Estimates, from a fitted model

For each compound: ML-estimated Debye temperature [K]; ML-estimated enthalpy of formation ΔH_f [eV/atom]
HfNbPd: 250 -0.44
Ta₀.₇Hf₀.₃: 190 -0.04
AgCr₂: 360 0.19
AlNbPd₂: 220 -0.58
Lu3Ge3Se2: 270 -1.21
HfLuNbTiV: 200 -0.07
Pt₀.₉Zn₀.₁TiO₃: 420 -2.09
Cl₁₀Na₄ORe₂: 180 -1.45
Ti₀.₉₆P₀.₂₁Fe₁.₇₉₃₄Ru₀.₀₃₆₆: 480 -0.42
hexagonal Li₀.₃Nb₀.₀₃Ta₀.₉₇S₂ [No. 194]: 260 -1.29
orthorhombic PtIr₀.₃Pd₂.₇ [No. 65]: 270 0.02
cubic GaLuPd₂ [No. 225]: 220 -0.88
Ga2Co3Si3O12: 640 -2.38
SSn2Al2: 290 -0.34
tetragonal LaNi₂O₂ [No. 139]: 340 -1.92
BGd₃Ge: 260 -0.60